Calculated results with some random noise added

According to approximate HSE06, interstitial F in charge state +1 in GeO2 [P3121] (α-quartz) has a long-range migration barrier (along [0 0 1]) of 1.45 eV.
According to approximate HSE06, a complex of N in place of one O atom and Ti substituting for Hf in ferroelectric orthorhombic HfO2 has a charge-neutral pair binding energy of 0.33 eV.
According to approximate HSE06, F substituting O and migrating via a O vacancy carrying total charge +3 in monoclinic ZrO2 (remark: The guest and the vacancy have formal charges of one sign, so they may repel, and be kept together only by the definition) has a migration barrier (within the (1 0 0) plane) of 1.27 eV.
At the approximate HSE06 level, a nearest-neighbor pair of a Co_i interstitial and zinc on the silicon site in diamond cubic Si [Fd-3m] shows a binding energy (positive if they attract) (Zn_Si(0) + Co_i(+1) → Zn_Si–Co_i(+1)) of 0.76 eV.
At the approximate HSE06 level, O on the N sublattice as a nearest neighbour of the H interstitial in wurtzite GaN shows a E(+2/0) − E_VBM of 1.87 eV.
According to approximate HSE06, substitutional S on the P site and a vacancy on the P sublattice on neighbouring sites in zinc-blende GaP (remark: S_P–v_P can rearrange into a lower defect; v_P can rearrange into a lower defect) has a binding energy associated with S_P(+1) + v_P(+1) → S_P–v_P(+2) of -0.24 eV.
According to approximate HSE06, Ga on Zn's site next to Li on Zn's site in wurtzite ZnO (remark: Li_Zn probably holds its hole too weakly here) has an energy released by the reaction Ga_Zn(+1) + Li_Zn(-1) → Ga_Zn–Li_Zn(0) of 0.62 eV.
At the approximate HSE06 level, magnesium on the silicon site next to substitutional scandium on the silicon sublattice in 4H-SiC shows a binding energy for Mg_Si(0) + Sc_Si(-1) → Mg_Si–Sc_Si(-1) of 0.09 eV.
According to approximate HSE06, a single La atom replacing Hf and a single Y atom replacing Zr side by side in Hf0.5Zr0.5O2 in hafnia's polar orthorhombic form, with Hf and Zr in alternate (001) planes (remark: the host may rearrange around La_Hf–Y_Zr(+1); the host may rearrange around La_Hf(+1)) has a binding energy associated with La_Hf(+1) + Y_Zr(0) → La_Hf–Y_Zr(+1) of 1.15 eV.
At the approximate HSE06 level, a vacancy of Si next to interstitial Li in alpha-quartz SiO2 [P3221] (remark: the atom fills the vacancy; v_Si–Li_i(-3) may not be converged; v_Si(-4) may not be converged) shows a binding energy for v_Si(-4) + Li_i(+1) → v_Si–Li_i(-3) of 5.88 eV.
According to approximate r2SCAN, diffusing Ag interstitials carrying total charge 0 in YF3 (orthorhombic, unpaired electrons: 1) has a migration barrier (along [0 1 0]) of 0.82 eV.
According to approximate HSE06, C on Al's site next to Cl on O's site in α-Al2O3 (remark: C_Al–Cl_O(-2) can rearrange into a lower defect; C_Al–Cl_O(-2) has rearranged away from the named sites; C_Al–Cl_O(-3) has rearranged away from the named sites; C_Al–Cl_O can rearrange into a lower defect) has a transition level above valence band (-2/-3) of 6.72 eV.